Task: estimate the ML-r2SCAN+rVV10 result for monoclinic PdTe3 (palladium telluride) [P21/m, #11].
Answer: reflectance at 633 nm 72.2 %

Task: estimate the ML-DFT-r2SCAN result for Ba2InGe2 [Ibam].
Answer: reflectance at 633 nm 42.1 %

Q: What does ML-r2SCAN+rVV10 give for monoclinic Ca-Ru-Zn compound Ca2RuZn2 [C2/m, #12]?
A: The reflectance at 633 nm is 56.3 %.

Task: estimate the ML-DFT-r2SCAN result for tetragonal Ta-Ir-Al compound TaIr4Al3 [I4/mmm, #139].
Answer: reflectance at 633 nm 45.3 %

Task: estimate the ML-DFT-r2SCAN result for BaLiSiP [P4/nmm].
Answer: reflectance at 633 nm 31.8 %

Task: estimate the ML-DFT-r2SCAN result for Mg4IrZn [C2/c].
Answer: reflectance at 633 nm 66.4 %

Task: estimate the ML-DFT-r2SCAN result for monoclinic V3N (vanadium nitride) [P2/m, #10].
Answer: reflectance at 633 nm 58.0 %

Q: What does ML-r2SCAN+rVV10 give for Zr9Ga4Te2Se12S6 [C2/m]?
A: The reflectance at 633 nm is 30.8 %.

Q: What does ML-DFT-r2SCAN give for cubic In-Fe-Ir-Ga compound InFeIrGa [F-43m, #216]?
A: The reflectance at 633 nm is 55.0 %.

Q: What does ML-DFT-r2SCAN give for monoclinic Ag2Ge5Zn5 [C2/m, #12]?
A: The reflectance at 633 nm is 63.6 %.

Task: estimate the ML-DFT-r2SCAN result for tetragonal La-Pd-In compound La4PdIn [I4/mcm, #140].
Answer: reflectance at 633 nm 64.7 %

Q: What does ML-DFT-r2SCAN give for tetragonal Fe-Al-Mg compound Fe6AlMg [P4/mmm, #123]?
A: The reflectance at 633 nm is 59.7 %.